Estimated by a model fitted to DFT

hexagonal AlN(10-10) covered by loellingite FeAs2(001) was studied in surrogate r²SCAN+rVV10, where its work of separation equals 1.75 J/m².

413 MAX phase AlTi4N3(0001) covered by tetragonal Ta2Se(001) was studied in surrogate r²SCAN+rVV10, where its work of separation equals 2.2 J/m².

Within surrogate r²SCAN+rVV10, P4/nmm ZrS(001) on I4/mmm Ba2SnO4(001) (remark: this method failed a lab check: work of separation) is found to have a work of separation of 0.41 J/m².

tetragonal NbAs(001) covered by cubic BaNbO3(100) was studied in surrogate r²SCAN+rVV10, where its work of separation equals 3.1 J/m².

Within surrogate r²SCAN+rVV10, orthorhombic LaGaO3(001) covered by rhombohedral MoS2(0001) is found to have a work of separation of 0.41 J/m².

cubic SrCl2(111) covered by α-Al(111) was studied in surrogate r²SCAN+rVV10 (remark: this method failed a lab check: work of separation), where its work of separation equals 0.29 J/m².

Within surrogate r²SCAN+rVV10, scheelite-type BaWO4(101) covered by Ir(111) (remark: this method failed a lab check: a work of adhesion's change between two substrates) is found to have a work of separation of 0.63 J/m².

Within surrogate r²SCAN+rVV10, trigonal SrMg2As2(0001) covered by cubic Ge(111) is found to have a work of separation of 1.19 J/m².